Surrogate-model predictions

* P63/mmc Ru(10-10) on R-3c IrF3(01-12): estimated r²SCAN+rVV10 (remark: this method failed a lab check: work of separation) work of separation 1.85 J m⁻²
* Mg(0001)/MgF₂(100) interface: estimated r²SCAN+rVV10 (remark: this method failed a lab check: a work of adhesion's change between two substrates) work of separation 0.3 J m⁻²
* C2/m Ca3V2O8(100) on R-3m CdCN2(01-12): estimated r²SCAN+rVV10 work of separation 1.06 J m⁻²
* Pm3̄m YAg(100)/Cmcm SnSe(010) junction: estimated r²SCAN+rVV10 (remark: this method failed a lab check: work of separation) work of separation 2.51 J m⁻²
* P4/mmm CoPt(001)/Pm3̄m BaNbO₃(100) junction: estimated r²SCAN+rVV10 work of separation 2.69 J m⁻²
* Pm3̄m Ti₃AlN(110)/P6̄2m SrP(101̄0) junction: estimated r²SCAN+rVV10 (remark: this method failed a lab check: work of separation) work of separation 2.35 J m⁻²
* Ti(0001)/Ti-terminated PbTiO₃(100) interface: estimated r²SCAN+rVV10 (remark: this method failed a lab check: a work of adhesion's change between two substrates) work of separation 3.56 J m⁻²
* Im-3m Li(100) on I4/mmm Ca4Sb2O(001): estimated r²SCAN+rVV10 (remark: this method failed a lab check: work of separation) work of separation 0.66 J m⁻²
* Fm-3m Rh2P(110) on I-42d AgGaSe2(101): estimated r²SCAN+rVV10 (remark: this method failed a lab check: work of separation) work of separation 1.27 J m⁻²
* Fd3̄m Bi₂Ru₂O₇(111)/P6₃/mmc AuSn(0001) junction: estimated r²SCAN+rVV10 work of separation 1.37 J m⁻²
* P4̄m2 AlInAs₂(112) [zincblende (110)]/Pnma Sb₂Se₃(100) junction: estimated r²SCAN+rVV10 work of separation 0.39 J m⁻²
* R-3m KErTe2(0001) on P-3m1 MgBr2(0001): estimated r²SCAN+rVV10 work of separation 0.18 J m⁻²
* I4/mmm Mn₃Ga(001)/F4̄3m ScNiBi(110) junction: estimated r²SCAN+rVV10 (remark: this method failed a lab check: work of separation) work of separation 2.39 J m⁻²
* Fd3̄m YPt₂(110)/Fm3̄m ScB₁₂(100) junction: estimated r²SCAN+rVV10 work of separation 3.02 J m⁻²
* Pm3̄m ScAl₃(111)/Fm3̄m Li₂O(111) junction: estimated r²SCAN+rVV10 (remark: this method failed a lab check: work of separation) work of separation 0.74 J m⁻²
* Im3̄m W(110)/C2/m Nb₂Se(001) junction: estimated r²SCAN+rVV10 work of separation 2.52 J m⁻²
* Pm3̄m NdZn(100)/R3̄c LaAlO₃(101̄4) junction: estimated r²SCAN+rVV10 (remark: this method failed a lab check: work of separation) work of separation 1.68 J m⁻²
* TiAl(101)/bixbyite-structured In₂O₃(110) interface: estimated r²SCAN+rVV10 (remark: this method failed a lab check: a work of adhesion's change between two substrates) work of separation 2.96 J m⁻²
* Fm-3m RbF(100) on Pa-3 SrN2O6(100): estimated r²SCAN+rVV10 work of separation 0.26 J m⁻²
* R3̄m RbTbSe₂(101̄4)/Fm3̄m Na₂Se(111) junction: estimated r²SCAN+rVV10 work of separation 0.44 J m⁻²
* Cmcm BaPd(111)/Fm3̄m InTe(111) junction: estimated r²SCAN+rVV10 work of separation 1.28 J m⁻²
* Fm-3m Au(110) on P6/mmm VB2(10-11): estimated r²SCAN+rVV10 work of separation 2.61 J m⁻²
* Pm3̄m NiAl(111)/P4/nmm Ta₂Se(001) junction: estimated r²SCAN+rVV10 work of separation 1.26 J m⁻²
* P6₃/mmc Co(101̄1)/Pnma Sn₂S₃(001) junction: estimated r²SCAN+rVV10 (remark: this method failed a lab check: work of separation) work of separation 2.02 J m⁻²
* Fm3̄m VH₂(111)/Pm3̄m RbCaF₃(110) junction: estimated r²SCAN+rVV10 (remark: this method failed a lab check: work of separation) work of separation 0.66 J m⁻²
* P2₁/c Co₂Al₉(101)/P3₁21 IrGe₄(0001) junction: estimated r²SCAN+rVV10 work of separation 2.69 J m⁻²
* Al(001) on TaC(001) (rock salt structure): estimated r²SCAN+rVV10 (remark: this method has passed no lab check, and failed one on pairs that react) work of separation 1.73 J m⁻²
* R3c BiFeO₃(112̄0)/Pnma SrHfO₃(001) junction: estimated r²SCAN+rVV10 work of separation 2.69 J m⁻²
* P2₁/c MoO₂(100)/P6̄2m Pd₂Si(112̄1) junction: estimated r²SCAN+rVV10 work of separation 1.67 J m⁻²
* Fm-3m Al(100) on Fm-3m CsF(100): estimated r²SCAN+rVV10 (remark: this method failed a lab check: work of separation) work of separation 0.25 J m⁻²
* I4/mmm Bi2O2Se(112) on P212121 BaSiO3(001): estimated r²SCAN+rVV10 work of separation 0.82 J m⁻²
* Fm-3m ZrB12(100) on P4/nmm WO3(001): estimated r²SCAN+rVV10 (remark: this method failed a lab check: work of separation) work of separation 1.55 J m⁻²